Machine-learning estimates for known or invented materials (not simulated directly)

V2Si2Ni9Pt (Pmmn)
functional: ML-DFT (PBEsol)
electron-phonon resistivity at 300 K: 51 μΩ·cm

CuNb2BSe2 (P3m1)
functional: ML-DFT (r2SCAN)
electron-phonon resistivity at 300 K: 63 μΩ·cm

Sc3Si2Bi3Pd5 (R3m)
functional: ML-DFT (r2SCAN)
electron-phonon resistivity at 300 K: 52 μΩ·cm

La8NiRh5 (I-4)
functional: ML-DFT (PBEsol)
electron-phonon resistivity at 300 K: 125 μΩ·cm

TiV3Zn8 (P6/mmm)
functional: ML-DFT (r2SCAN)
electron-phonon resistivity at 300 K: 61 μΩ·cm

MgGaAl (P3m1)
functional: ML-DFT (r2SCAN)
electron-phonon resistivity at 300 K: 9.8 μΩ·cm

Tb2Pd2In (P4/mbm)
functional: ML-DFT (r2SCAN)
electron-phonon resistivity at 300 K: 34.0 μΩ·cm

La3Ir2Ga2 (Pbcm)
functional: ML-DFT (r2SCAN)
electron-phonon resistivity at 300 K: 208 μΩ·cm